TiMnFeSc (#216) / ML-r2SCAN / bulk modulus 85 GPa
Y4CdSe2 (Cmcm) / ML-r2SCAN / bulk modulus 68 GPa
AgInGe4P4 (#1) / ML-r2SCAN / bulk modulus 73 GPa
Pd12Al6Sb (R-3) / ML-r²SCAN+rVV10 / bulk modulus 167 GPa
ScZr2Au2 (#139) / ML-r2SCAN / bulk modulus 119 GPa
Dy2Y9Sb3Te12 (#12) / ML-r2SCAN / bulk modulus 42.2 GPa
Cs4NaPu3O12 (#229) / ML-r2SCAN / bulk modulus 78 GPa
Cu3WAuSi (#35) / ML-PBEsol / bulk modulus 191 GPa
Mg4ZrIn2N6 (#10) / ML-r2SCAN / bulk modulus 144 GPa
Ba2Gd3Lu9S22 (#2) / ML-r²SCAN+rVV10 / bulk modulus 61 GPa
Na2TlFeO4 (#84) / ML-r²SCAN+U / bulk modulus 79 GPa
La2Hf2NbN5 (#87) / ML-r2SCAN / bulk modulus 197 GPa